Properties predicted by machine learning for real and hypothetical materials (not first-principles results).

Crystal; Symmetry; System; Functional; Remark; Result
Ba5B4O10F2(11-1); C2/c; -; ML-r2SCAN meta-GGA; -; surface energy 0.6 J/m2
BaTaTeO6; Pmma; -; ML-r2SCAN meta-GGA; -; bulk modulus 108 GPa
Ti2Pd on Ge(110); -; -; ML-r2SCAN meta-GGA; -; interface energy 0.2 J/m²
IrIn2OCl5; Cmcm; -; ML-r2SCAN+rVV10 and HSE06; -; electronic permittivity 4.4
InNiAsO6; P6322; -; ML-r2SCAN, quasi-harmonic to first order; -; mean linear thermal expansion at 300 K by r2SCAN 6 10⁻⁶/K
non-crystalline GeTeSe (atomic ratio Ge:Te:Se = 13:3:84); -; -; ML-r2SCAN+rVV10; a learned potential made the glass; formation energy 0.0 eV/atom
Pt2Rh2Fe(111); P4/m; -; ML-r2SCAN meta-GGA; -; surface energy 2.3 J/m2
trichromium silicide/4H-SiC(000-1) interface; -; -; ML-r2SCAN with HSE06 band edges; this method failed a lab check; electron barrier 1.3 eV
Al2Pt5Si(010); Pbam; -; ML-r2SCAN meta-GGA; -; work function 4.9 eV
ceria(110) (fluorite type)/nickel(001) interface; -; -; ML-r2SCAN+rVV10 with HSE06 band edges; -; electron barrier 0.9 eV
CaPtF6; P-31c; V on Pt's site; ML-DD-RSH-CAM; further charges may be stable; transition level above valence band (+1/0) 2.8 eV
C12H14Cl4N4O2Pt; P-1; -; ML-r2SCAN+rVV10; -; hole mass 9 m_e